Surrogate-model predictions

| Formula | Symmetry | Case | Functional | Migration barrier [eV] |
|---|---|---|---|---|
| disilicon dinitride oxide | Cmc21 | interstitial vanadium diffusion, orthorhombic, charge state +3 | ML-predicted r2SCAN | 0.87 |
| TiO2 | P42/mnm | F migration by the interstitial mechanism, rutile, charge -1 | estimated r2SCAN | 0.57 |
| beryllium oxide | P63mc | Pd_i diffusion, wurtzite, charge state +1 | estimated r2SCAN | 1.11 |
| silicon carbide | F-43m | vacancy-mediated Ni diffusion on the Si sublattice, 3C, charge state +2 | ML-predicted HSE06 | 6.11 |
| hafnium silicate | I41/amd | Pd_i diffusion, zircon-type, charge state +1 | estimated r2SCAN | 0.44 |
| lanthanum oxide | P-3m1 | interstitial vanadium diffusion, hexagonal, charge state +3 | estimated r2SCAN | 1.51 |
| InP | F-43m | Mn migration by the interstitial mechanism, zinc-blende, charge 0 | ML-estimated HSE06 | 0.63 |
| germanium dioxide | P3121 | H_i diffusion, α-quartz, charge state -1 | surrogate HSE06 | 0.6 |
| zinc telluride | F-43m | Bi_i diffusion, zinc-blende, charge state -1 | surrogate r2SCAN | 0.91 |
| ordered In0.5Ga0.5As | P-4m2 | Ni_i diffusion, ordered zinc-blende, charge state +2 | ML-predicted HSE06 | 0.6 |
| zinc oxide | P63mc | vacancy-mediated Mo diffusion on the Zn sublattice, wurtzite, charge state +2 | ML-estimated r2SCAN | 2.1 |
| yttrium fluoride | Pnma | Cr_i diffusion, orthorhombic, charge state +3 | ML-r2SCAN | 1.96 |